Machine-learning estimates for known or invented materials (not simulated directly):

crystal  space group  functional  wavelength of the dip in reflectivity [nm]
hexagonal TmNi2Zn3  P6/mmm  ML-DFT-r2SCAN  543
tetragonal SrCoPdGe2  I-4m2  ML-DFT-r2SCAN  523
tetragonal Fe5InAg4  P4/mmm  ML-DFT-r2SCAN  459
cubic Sr3CuAu4  Im-3m  ML-DFT-r2SCAN  598
tetragonal ScIn3Co4Pt16  P4/mmm  ML-DFT-r2SCAN  569
Sc2CuGa3  Pmm2  ML-DFT-r2SCAN  448
orthorhombic Ba6RuZn5  Immm  ML-DFT-r2SCAN  632
rhombohedral TiBiSe2  R-3m  ML-DFT-r2SCAN  501
orthorhombic Y2Tl3Bi15  Pmm2  ML-r²SCAN+rVV10  526
tetragonal Au2NbIn  P4/mmm  ML-DFT-r2SCAN  587
Sr2PtSi2  C2/m  ML-DFT-r2SCAN  558
SrAu2  Imma  ML-DFT-r2SCAN  683
tetragonal Fe2CuSi3  P4/mmm  ML-DFT-r2SCAN  469
tetragonal CaY2Mg  P4mm  ML-DFT-r2SCAN  571
orthorhombic Zn2Cu8Ge  Cmmm  ML-DFT-r2SCAN  429
tetragonal La4TaZn5  P4/mmm  ML-DFT-r2SCAN  581
tetragonal CaNi2AsP  I4mm  ML-DFT-r2SCAN  521
tetragonal Ba2Au4Al3Si  P-4m2  ML-DFT-r2SCAN  597
La10GeAs8Pt  P2/m  ML-r²SCAN+rVV10  578
cubic RuIrInAg  F-43m  ML-DFT-r2SCAN  461
tetragonal MnCoNi2  P4/mbm  ML-DFT-r2SCAN  591
orthorhombic ZrMgTi2N  Pmm2  ML-DFT-r2SCAN  496
hexagonal Ca2Au6As3  P-62m  ML-DFT-r2SCAN  544
monoclinic La4PtTe2S  P2/m  ML-r²SCAN+rVV10  606